Calculated results with some random noise added

GaAs, tin interstitial migration, q = 0 | approximate DFT (r2SCAN) (remark: The lowest form's or the saddle's largest moves, in the smaller cell and then in HSE06, add up to over 0.8 Å, so HSE06's value is less sure) | ΔEm for 3D migration: 0.32 eV